Approximate values from a learned model for known or invented materials (not calculations)

| Crystal | Symmetry | Case | Theory | Remark | Result |
|---|---|---|---|---|---|
| tetragonal Be6SiO8 | P-42m, #111 | - | ML-DFT (r2SCAN) | - | hole mass 2.53 m_e |
| 1L GaSe/CoSi2(111) | - | - | ML-r²SCAN+rVV10 with HSE06 band edges | this method failed a lab check | electron barrier 1.76 eV |
| trigonal BaRu2O6 | P-31m, #162 | Ba(i) migration, ion charge: 2, path: the easiest | ML-HSE06 on a learned potential's paths | - | migration barrier 0.74 eV |
| monoclinic La(OH)2I | P2_1/m, #11 | - | ML-GW (G0W0@r²SCAN) | - | estimated band gap 5.59 eV |
| orthorhombic Sc24GeTe11S24 | Pmmm, #47 | - | ML-DFT (r2SCAN) | - | electronic permittivity by r2SCAN 8.7 |
| HgZnS (Hg fraction 0.375)/InGaAs (In fraction 0.3125), strained to In0.4375Ga0.5625As (001) | - | - | ML-HSE06+SOC | this method failed a lab check | hole barrier from the first layer into the second -0.87 eV |
| Cd(0001)/ZnTiO3(0001) | - | - | ML-r²SCAN+rVV10 with HSE06 band edges | - | electron barrier 1.71 eV |
| tetragonal MnAg3 | I4/mmm, #139 | (114) facet | ML-DFT (r2SCAN) | - | surface energy 1.09 J/m2 |
| triclinic Sr4CaMgCl12 | P-1, #2 | (01-1) facet | ML-r²SCAN+rVV10 | - | ionization energy 7.51 eV |
| body-centered cubic Mo | - | dilute limit of Cr doping | ML-DFT (r2SCAN) | - | heat of solution from its element 0.20 eV |
| Al0.8125Ga0.1875As0.0625Sb0.9375/In0.75Ga0.25As0.375Sb0.625, strained to GaSb (001) | - | - | ML-HSE06+SOC | this method failed a lab check | hole barrier from the first layer into the second -0.32 eV |
| Zn2Ag6PdF12 | C2/c | - | ML-hybrid DFT (HSE06) | - | estimated band gap 2.45 eV |
| rhombohedral CsMn2BeSbBr10 | R-3, #148 | - | ML-hybrid DFT (HSE06) | - | estimated band gap 3.56 eV |
| orthorhombic CoBiO3 | Pnma, #62 | at 300 K | ML-r²SCAN+U | - | isotopically pure lattice thermal conductivity 2.66 W/(m K) |
| GaSb/In0.75Al0.25As0.75Sb0.25 on In0.5625Ga0.4375As(001) | - | - | ML-HSE06+SOC | this method failed a lab check | electron barrier from the first layer into the second -0.65 eV |
| β-Al2O3/β-Al0.5In0.25Ga1.25O3, strained to β-Ga2O3 (001) | - | - | an ML model of a dielectric-dependent hybrid+SOC | this method failed a lab check | hole barrier from the first layer into the second -0.37 eV |